A machine-learned model estimated all of the following values to approximate the stated functional; they are not calculations or measurements. Some random noise has been added.

The short answer is that the ML-estimated r2SCAN work of separation (relaxed, with the impurity staying on whichever surface gives the lower energy) for the Au(001)/CrB-type TaB(101) interface after the addition of 6.4e14 S atoms per square centimetre (remark: not checked against measurements) is 0.35 J/m².
Within the ML-estimated r2SCAN approximation, the relaxed separation work (lower of the values for leaving the impurity on the film or on the substrate) for the Cr(110)/Sn-ended Zr2SnC(0001) (211 MAX structure) junction incorporating F at an areal density of 7.1 nm^-2 (remark: not checked against measurements) takes the value 0.6 J/m2.
The predicted relaxed film-substrate work of separation for K(110) bonded to anti-CdI2-type Ta2C(01-11) with B at a coverage of 2.50 ML in between (remark: this method has passed no lab check, and failed one on pairs that react), using ML-estimated r2SCAN+rVV10, is about 1.9 J/m2.
Here the relaxed separation energy per unit area for an interface holding 12.6 atoms/nm² of P between K(110) and wurtzite-type GaN(10-10) (remark: this method failed its lab check) is given by ML-estimated r2SCAN+rVV10 as 0.8 J/m².
For Fe(110) on ZrO2(001) (baddeleyite structure) with H at a coverage of 1 ML where the two meet (remark: not checked against measurements), the relaxed work of separation (impurity left on the energetically preferred surface) expected from ML-estimated r2SCAN is about 0.3 J/m².
Note on the Pd(111)/α-cristobalite-type SiO2(101) stack with O at 9.8 atoms per nm² between the layers (remark: this method failed a lab check: a work of adhesion's change between two substrates): impurity-modified work of separation with ML-estimated r2SCAN+rVV10 is 0.28 J/m².
At the ML-estimated r2SCAN+rVV10 level, the interfacial work of separation for TiN(001) (rock salt structure) covered first with F at 7.5 atoms per nm² and then with Au(001) (remark: this method has passed no lab check, and failed one on pairs that react) is 0.3 J/m².
If ML-estimated r2SCAN+rVV10 is used for an overlayer of Au(111) on TiSi2(010) (C49 structure) with 12.8 atoms of P per square nanometre at the buried interface (remark: this method has passed no lab check, and failed one on pairs that react), the resulting work of separation after relaxation is 0.8 J/m2.
The entry for an interface holding F at 4.8 atoms per nm² between Mo(110) and rock salt-type ZrC(110) (remark: this method has passed no lab check, and failed one on pairs that react) records the ML-estimated r2SCAN+rVV10 work of adhesion (energy per area to part the interface into relaxed surfaces, leaving the impurity where the energy is lower) as about 2.1 J/m2.
The film-substrate work of separation (including relaxation, with the impurity remaining on the surface where it is more stable) that ML-estimated r2SCAN+rVV10 assigns to the Sb(0001)/monazite-type LaPO4(010) stack with 9.3 atoms/nm² of Cl between the layers (remark: this method failed a lab check: a work of adhesion's change between two substrates) is 0.3 J/m2.
Going by ML-estimated r2SCAN+rVV10, the film-substrate work of separation (including relaxation, with the impurity remaining on the surface where it is more stable) for Ag(111) on ε-TaN-type TaN(10-11) with 11.4 Ti atoms per square nanometre trapped beneath the film (remark: this method has passed no lab check, and failed one on pairs that react) should be 3.15 J/m².
The ML-estimated r2SCAN prediction for the relaxed separation work (lower of the values for leaving the impurity on the film or on the substrate) of La(111)/TiN(001) (rock salt structure) with P at a dose of 4.5e14 cm^-2 between film and substrate (remark: not checked against measurements) is 0.91 J/m².
Note that the ML-estimated r2SCAN+rVV10 impurity-modified work of separation for the interface between Cu(001) and ruthenium diboride-type RuB2(110) containing Cl at an areal density of 10.2 nm^-2 (remark: this method has passed no lab check, and failed one on pairs that react) is 1.0 J/m2.
